ML estimates for materials that may not exist

We ran an ML model of a dielectric-dependent hybrid + spin-orbit coupling on the junction between BaZrO3 and Ba0.5Sr0.5HfO3, pseudomorphic on GdScO3(001) (remark: this method failed a lab check) and found that its hole barrier from the first layer into the second is 0.09 eV.
We ran an ML model of a dielectric-dependent hybrid + spin-orbit coupling on β-AlIn0.25Ga0.75O3/β-Al1.5In0.5O3 on β-Ga2O3(010) (remark: this method failed a lab check) and found that its hole barrier from the first layer into the second is 0.15 eV.
When the junction between Ba0.5Sr0.5ZrO3 and BaSnO3, pseudomorphic on GdScO3(001) is calculated with an ML model of a dielectric-dependent hybrid + spin-orbit coupling (remark: this method failed a lab check), the hole barrier from the first layer into the second is 0.25 eV.
We ran an ML model of a dielectric-dependent hybrid + spin-orbit coupling on Ca0.5Pb0.5SnO3/SrHf0.25Sn0.75O3 on PbHfO3(001) (remark: this method failed a lab check) and found that its hole barrier from the first layer into the second is 1.19 eV.